Calculated results with some random noise added

With approximate r2SCAN, we obtain for Cl migration by the interstitial mechanism in C (Fd-3m) (diamond-cubic, charge +1) a three-dimensional migration energy of 1.05 eV.
Calculations on Li migration by the interstitial mechanism in YF3 (Pnma) (orthorhombic, charge +1) with approximate r2SCAN yield a migration energy barrier along the [0 1 0] direction of 0.8 eV.
With approximate r2SCAN, we obtain for Li migration by the interstitial mechanism in GeO2 (P42/mnm) (rutile, charge +1) a migration energy barrier along the [0 0 1] direction of 0.58 eV.
With approximate r2SCAN, we obtain for migration of the Zn interstitial in bulk 2H-molybdenum disulphide (P63/mmc) (q=+2) a 2D migration barrier in the (0 0 1) plane of 0.74 eV.
Calculations on migration of the Ge interstitial in zinc-blende boron arsenide (F-43m) (q=+2) with approximate HSE06 (remark: In r2SCAN a form with the displaced host atom further from the guest, or the host further rearranged, lies up to 0.7 eV below the lowest compact form) yield a three-dimensional migration energy of 2.24 eV.